Properties predicted by machine learning for materials that may not exist.

* Ca2In–H-terminated diamond(111) interface: ML-r²SCAN interface energy -0.40 J/m²
* Y3AsSe3 (Cm, No. 8): ML-r²SCAN+rVV10 mean lattice thermal conductivity with one isotope of each element at 300 K by the Boltzmann equation in r2SCAN 4.2 W/(m K)
* tetragonal ZrH2(101)/trigonal CaMg2N2(10-11) interface: ML-r²SCAN+rVV10 (remark: this method failed a lab check) work of separation 0.94 J/m²
* Al4SiO8 (C2/m, No. 12), Al_i: ML-HSE (remark: further charges may be stable) transition level above valence band (+1/0) 6.63 eV
* Ca2AlRuO6 (C2/m, No. 12): ML-r²SCAN bulk modulus 190 GPa
* amorphous Ti67Ge13Si11La9 oxide: ML-r²SCAN+rVV10 (remark: a learned potential made the glass) density 4.05 g/cm³
* ZrMgGa3 (I-4m2), (001) surface: ML-r²SCAN adsorption energy of CO by r2SCAN -1.06 eV
* Mg2[B3O3(OH)6](OH)·3H2O (P-1, No. 2): ML-HSE predicted band gap 7.15 eV
* Rb2Na2PuS4 (P-1, No. 2): ML-r²SCAN+rVV10 hole mass 3.7 m_e
* non-crystalline Ga0.88Al0.12O1.5: ML-r²SCAN (remark: a learned potential made the glass) formation energy -2.35 eV/atom
* CoPtO3 (Pnma, No. 62): ML-HSE predicted band gap 2.44 eV
* V2W3Si4 (Pnma, No. 62), (111) facet: ML-r²SCAN work function 4.53 eV